Surrogate-model predictions

cubic VTc (110)/orthorhombic Y₃Ge₅ (001) by ML-predicted r2SCAN+rVV10 -> ideal work of separation (W_sep) 3.34 J/m²
Pm-3m Cu3Au(100) on Pm-3m YbHg(110) by ML-predicted r2SCAN+rVV10 -> ideal work of separation (W_sep) 2.6 J/m²
hexagonal Ti (10-11)/monoclinic NiWO₄ (120) by ML-predicted r2SCAN+rVV10 (remark: this method failed a lab check: work of separation) -> ideal work of separation (W_sep) 4.06 J/m²
cubic LaPt₂ (111)/hexagonal NbB₂ (11-20) by ML-predicted r2SCAN+rVV10 -> ideal work of separation (W_sep) 3.32 J/m²
cubic PrHg (111)/cubic NdMg₂ (111) by ML-predicted r2SCAN+rVV10 -> ideal work of separation (W_sep) 2.02 J/m²
W (110) [Im-3m]/cubic V₃Si (110) by ML-predicted r2SCAN+rVV10 -> ideal work of separation (W_sep) 5.52 J/m²
tetragonal TaP (103)/cubic Rh (111) by ML-predicted r2SCAN+rVV10 -> ideal work of separation (W_sep) 4.3 J/m²
Ti(0001) on TaN-ended Ta2N(−12−11) (ε-Fe2N structure) by ML-predicted r2SCAN+rVV10 (remark: this method has passed no lab check, and failed one on pairs that react) -> separation work 4.46 J/m²
tetragonal PdHg (101)/orthorhombic SrCaSi (001) by ML-predicted r2SCAN+rVV10 (remark: this method failed a lab check: work of separation) -> ideal work of separation (W_sep) 1.6 J/m²
cubic VRh₃ (110)/monoclinic BiO₂ (100) by ML-predicted r2SCAN+rVV10 (remark: this method failed a lab check: work of separation) -> ideal work of separation (W_sep) 3.99 J/m²
Pnma PdSi(101) on Fm-3m HoN(100) by ML-predicted r2SCAN+rVV10 (remark: this method failed a lab check: work of separation) -> ideal work of separation (W_sep) 1.6 J/m²
cubic LaS (100)/orthorhombic OsAs₂ (101) by ML-predicted r2SCAN+rVV10 (remark: this method failed a lab check: work of separation) -> ideal work of separation (W_sep) 1.86 J/m²
cubic CoSi₂ (111)/monoclinic Co₂Al₉ (101) by ML-predicted r2SCAN+rVV10 -> ideal work of separation (W_sep) 3.3 J/m²
hexagonal NbSi₂ (10-10)/cubic CoSi₂ (110) by ML-predicted r2SCAN+rVV10 -> ideal work of separation (W_sep) 3.27 J/m²
orthorhombic IrSi (101)/cubic TiRe (110) by ML-predicted r2SCAN+rVV10 -> ideal work of separation (W_sep) 5.02 J/m²
cubic SnTe (100)/cubic KI (100) by ML-predicted r2SCAN+rVV10 -> ideal work of separation (W_sep) 0.21 J/m²